Q: What does ML-r2SCAN+rVV10 give for amorphous Si₀.₆₃Ti₀.₁₅Ca₀.₁₄B₀.₀₈Ox (remark: a learned potential made the glass)?
A: The density is 2.54 g/cm^3.

Q: What does ML-r2SCAN+rVV10 give for the RbTaI₆ (0001) surface [R-3]?
A: The E_surf is 0.16 J m⁻².

Task: estimate the ML-r2SCAN result for V₉Cu₂Ge [P-3c1].
Answer: ΔH_f -0.09 eV atom⁻¹

Q: What does ML-r2SCAN+rVV10 give for Co₅SiB₆W₄ [P-62m]?
A: The bulk modulus B_0 is 325 GPa.

Q: What does ML-r2SCAN give for the (110) surface of MnSi2 [Fm-3m]?
A: The CO adsorption energy using the regularized-restored SCAN (r²SCAN) functional is -1.42 eV.

Q: What does ML-r2SCAN give for MgCo2O4 [P4122]?
A: The optical dielectric constant calculated with r2SCAN is 6.28.

Task: estimate the ML-PBEsol result for Sc₂BiO [Pbcm].
Answer: elastic shear modulus 41.8 GPa

Task: estimate the ML-r2SCAN result for aluminum orthotantalate [P2₁/c].
Answer: predicted E_gap 2.96 eV

Q: What does ML-r2SCAN+rVV10 give for amorphous Si14Se66Te20 (remark: a learned potential made the glass)?
A: The formation energy is -0.11 eV atom⁻¹.

Task: estimate the ML-r2SCAN result for HfTa₂Fe₉ [R-3m].
Answer: ω_p 2.86 eV

Q: What does ML-r2SCAN give for Ba9La60S20 [C2]?
A: The elastic shear modulus is 16.0 GPa.

Task: estimate the ML-r2SCAN with HSE06 band edges result for a Na-for-In substitution in Cu₂InAlS₄ [I-42m] (at the chemical potential limit most favorable to the defect) (remark: further charges may be stable).
Answer: formation energy for E_F in the middle of the band gap 1.13 eV

Task: estimate the ML-HSE06 result for amorphous silicon aluminum oxynitride (Si₀.₅₃Al₀.₄₇O₀.₉₅₇N₀.₅₃₈) (remark: a learned potential made the glass).
Answer: predicted E_g including tail states 4.42 eV

Q: What does ML-r2SCAN give for the NaAuBr₄·2H₂O (101) surface [Pnma]?
A: The E_surf is 0.12 J m⁻².

Task: estimate the ML-r2SCAN+rVV10 result for amorphous As49In21Si20Rh10 oxide (remark: a learned potential made the glass).
Answer: formation energy -1.90 eV atom⁻¹

Q: What does ML-r2SCAN give for crystalline HfPtC2 on amorphous Al2O3 with 2 O/nm² between them (remark: a learned potential made the glass)?
A: The unrelaxed work of adhesion is 2.81 J m⁻².

Q: What does ML-r2SCAN give for the Sr₂VN₃ (112) surface [Cmcm]?
A: The E_surf is 1.04 J m⁻².

Q: What does ML-HSE06 give for CoLa₃Fe₂O₉ [P-3m1]?
A: The predicted E_gap is 3.44 eV.

Q: What does ML-r2SCAN with HSE06 band edges give for an O-for-P substitution in Cd₂GeSiP₄ [I-4] (remark: further charges may be stable)?
A: The ε(+1/0) − E_v is 0.87 eV.

Q: What does ML-r2SCAN+rVV10 give for the LaScO₃(010)–Li(110) interface (remark: this method failed a lab check)?
A: The interface separation energy is 1.99 J m⁻².

Q: What does ML-PBEsol give for the CsPbNb₂O₆ (210) surface [P4/mmm]?
A: The E_surf is 0.69 J m⁻².

Task: estimate the ML-r2SCAN+rVV10 result for a dilute V solute in beryllium [P6₃/mmc].
Answer: ΔH_sol (elemental solute reference) 0.49 eV

Task: estimate the ML-r2SCAN+rVV10 result for amorphous As26Ga64Se10 (remark: a learned potential made the glass).
Answer: E 65 GPa

Q: What does ML-HSE06 give for C4Zn4CdN4O6 [P21/c]?
A: The predicted E_gap is 4.67 eV.

Task: estimate the ML-r2SCAN+rVV10 with HSE06 band edges result for the BaO(001)–Al₃Sc(111) interface.
Answer: electron injection barrier 0.38 eV

Q: What does ML-HSE06+SOC give for an InGaAs (62.5% In)/AlAs heterostructure on a (001) In₀.₇₅Ga₀.₂₅P substrate (remark: this method failed a lab check)?
A: The conduction-band offset (AlAs minus In₀.₆₂₅Ga₀.₃₇₅As) is 0.65 eV.

Q: What does ML-HSE06 give for a Cl-for-O substitution in AlSiO₃ [P-31m] (remark: further charges may be stable)?
A: The ε(+1/0) − E_v is 4.58 eV.

Task: estimate the ML-r2SCAN+rVV10 result for K2NTe3 [P-1].
Answer: m_e* 0.41 m_e

Task: estimate the ML-r2SCAN result for a neutral Pd-site vacancy in HfPdGa [P-62m] (Pd-rich limit).
Answer: formation enthalpy 2.34 eV

Q: What does ML-r2SCAN give for the Zr₇Ni₆N₈O₃ (111) surface [Pnnm]?
A: The E_surf is 1.70 J m⁻².

Q: What does ML-r2SCAN+rVV10 with HSE06 band edges give for the trigonal PtS₂(0001)/tetragonal CuGaSe₂(110) heterojunction?
A: The valence-band offset (PtS₂ minus CuGaSe₂) is -0.21 eV.

Task: estimate the ML-r2SCAN+rVV10 result for monolayer MoSSe (S side down) on Ti(0001).
Answer: rigid work of separation 3.07 J m⁻²